Machine-learning estimates for possibly hypothetical materials:

## bilayer of ZrBr$_{2}$
ML-r²SCAN+rVV10 results
remark: this method failed a lab check
work of separation: 0.25 J/m²

## bilayer of SnBr$_{2}$
ML-r²SCAN+rVV10 results
remark: this method failed a lab check
work of separation: 0.21 J/m²

## bilayer of MgTl$_{2}$Se$_{4}$
ML-r²SCAN+rVV10 results
remark: this method failed a lab check
work of separation: 0.28 J/m²

## bilayer of Ca$_{2}$N
ML-r²SCAN+rVV10 results
remark: this method failed a lab check
work of separation: 0.50 J/m²

## bilayer of Ta$_{4}$Co$_{2}$PdSe$_{12}$
ML-r²SCAN+rVV10 results
remark: this method failed a lab check
work of separation: 0.34 J/m²

## bilayer of MoCu$_{2}$Se$_{4}$
ML-r²SCAN+rVV10 results
remark: this method failed a lab check
work of separation: 0.32 J/m²

## bilayer of RhTeCl
ML-r²SCAN+rVV10 results
remark: this method failed a lab check
work of separation: 0.29 J/m²

## bilayer of La$_{2}$PBr$_{2}$
ML-r²SCAN+rVV10 results
remark: this method failed a lab check
work of separation: 0.20 J/m²